Surrogate-model predictions

CrO2(100)/ScN(100) interface; ML-r2SCAN+rVV10 (remark: this method failed a lab check: work of separation); work of separation: 2.07 J/m2
NiB(110)/AlAs(100) interface; ML-r2SCAN+rVV10 (remark: this method failed a lab check: work of separation); work of separation: 2.23 J/m2
TiSi2(111) (Fddd)/Ba2ZnN2(110) interface; ML-r2SCAN+rVV10 (remark: this method failed a lab check: work of separation); work of separation: 1.31 J/m2
Cmcm LaRh(001) on P4/mmm Sr2Nb5O9(001); ML-r2SCAN+rVV10; work of separation: 2.05 J/m2
V3Sn(100)/Nb5Se4(110) interface; ML-r2SCAN+rVV10; work of separation: 1.92 J/m2
cubic GeTe(100)/OsAl2(001) interface; ML-r2SCAN+rVV10; work of separation: 1.36 J/m2
B-ended ScB2(11−21) (aluminium diboride structure) covered by La(111); ML-r2SCAN+rVV10 (remark: this method has passed no lab check, and failed one on pairs that react); work of separation: 3.59 J/m2
Al-ended Ta2AlC(0001) (211 MAX structure) covered by Sc(0001); ML-r2SCAN+rVV10 (remark: this method has passed no lab check, and failed one on pairs that react); work of separation: 3.11 J/m2